Surrogate-model predictions

α-quartz SiO2, complex of a single C interstitial and P substituting for O at nearest-neighbour separation by ML-HSE06 -> neutral-state association energy 3.16 eV
polar orthorhombic HfO2, single Nb atom replacing Hf directly beside Ti at a site normally held by Hf by estimated HSE06 -> binding energy (attraction positive) for Nb_Hf(-2) + Ti_Hf(-2) → Nb_Hf–Ti_Hf(-4) -0.34 eV
3C-SiC, nearest-neighbour pair of Fe at an interstitial site and a single Li interstitial by ML-predicted HSE06 -> pair binding energy for a Fermi level at mid-gap -0.2 eV
monoclinic ZrO2, substitutional Ti on the Zr site directly beside substitutional Lu on the Zr site by ML-estimated HSE06 -> stabilization energy of the pair in Lu_Zr(0) + Ti_Zr(0) → Lu_Zr–Ti_Zr(0) 0.27 eV
molybdenite (MoS2) (space group P63/mmc), nearest-neighbour pair of the Mg-on-Mo substitution and the Ga_Mo substitutional defect by ML-estimated HSE06 -> binding energy (attraction positive) for Ga_Mo(-1) + Mg_Mo(-2) → Ga_Mo–Mg_Mo(-3) -0.02 eV
cubic diamond (C), nearest-neighbour configuration of Ag on the C sublattice and the Na_i defect by surrogate HSE06 -> neutral binding energy 6.36 eV
silicon, cobalt atom at an interstitial site beside gold on the silicon site by ML-HSE06 -> binding energy when E_F lies at mid-gap 0.93 eV
α-Al2O3, single Ga atom replacing O in the first coordination shell of one Na atom in place of a host Al atom by ML-predicted HSE06 -> energy lowering upon pairing, Ga_O(+5) + Na_Al(0) → Ga_O–Na_Al(+5) 4.32 eV